{"formula": "Al3 Pt2", "sg": "P-3m1", "case": "neutral platinum monovacancy, Pt-rich chemical potentials", "xc": "ML-r²SCAN", "unrelaxed formation energy [eV]": 3.6}
{"formula": "Co1 Sr2 Zn3", "sg": "R-3m", "xc": "ML-r²SCAN", "lead of parallel spins over the best other order [meV per magnetic atom]": -36}
{"formula": "Ca3 Ge3 O12 Tm2", "sg": "Ia-3d", "xc": "ML-r²SCAN", "electron density of states mass [m_e]": 0.4}
{"formula": "Ba1 Bi2 O4", "sg": "C2/m", "case": "(201) surface plane, from the bulk band edges", "xc": "ML-r2SCAN+rVV10", "electron affinity [eV]": 1.9}